Approximate values from a learned model (not simulated directly):

AlPd9Nb2 (P4/mmm, No. 123) | ML-r2SCAN meta-GGA | ħω_p: 2.5 eV